Estimates, from a fitted model

Columns: ML-estimated shear modulus G [GPa]; ML-estimated Debye temperature [K]; ML-estimated thermal conductivity [W/mK]
Zr2.69Ni2Sn0.31: 51, 308, 8.8
Tl3Ni7Cl2F15: 26.7, 289, 1.44
Rh$_8$Ta$_7$: 87, 297, 25.3
Pb$_{0.6}$Bi$_{0.4}$ (No. 194): 11.0, 103, 8.1
Co$_2$TiGe$_2$O$_8$: 66, 532, 2.63
La4Hf3O12: 84, 430, 2.81
Mg$_{0.97}$Mn$_{0.03}$Se$_2$H$_2$: 9.8, 211, 3.07
AsV2: 78, 433, 10.0
Cu$_2$Zr$_3$: 40.0, 291, 13.7
In$_2$AlCsBr$_{10}$: 5.01, 112, 0.367
BrF: 6.0, 144, 1.32
BaZn(SH)$_4$·H$_2$S: 9.6, 231, 1.22